Estimates, from a fitted model

For each compound: ML-estimated elastic constant C12 [GPa]; ML-estimated indentation hardness [gigapascals]
SiW2O6 is 184, 15.9
NiZn3 is 102, 2.46
Nb0.7Pb0.3 is 113, 3.94
PbS0.0787O1.8893 is 63, 3.30
YbH3 is 18.7, 4.09
Ti1.1Ni0.9 is 106, 7.8
Cl2CsRb is 7.9, 0.165
GeC is 114, 24.4
YPd is 71, 1.66
RbNdF4 is 32.9, 1.55
Fe0.9215Cd0.0285O is 127, 5.4
Ti0.29Nb0.71 (Im-3m) is 118, 2.26
Sc1.788Fe1.192O4 is 136, 8.0
Ni3Al2(GeO4)3 (Ia-3d) is 132, 14.4
Zn0.22Ni0.666Cu0.074Pt1.04 is 167, 3.13
Nb0.31B2Mo0.69 is 127, 21.7
Ta0.88W0.12 is 163, 2.56
Mg0.982Fe0.018O2H2 is 43.2, 3.63
Mn2.7Sn1.3 is 52, 3.14
Mo6N5 is 201, 20.9
TeI2 is 8.4, 0.74
Nb0.78Mn2.22 is 46.0, 7.8
YAl3In2Au10 is 101, 3.24